## ScHfRu2 (space group P4/mmm), (102) surface
ML-r2SCAN meta-GGA results
surface energy σ: 2.5 J/m²

## Hf3Mo on amorphous Al2O3
ML-r2SCAN meta-GGA results
remark: a learned potential made the glass; this method failed a lab check
effective work function: 3.7 eV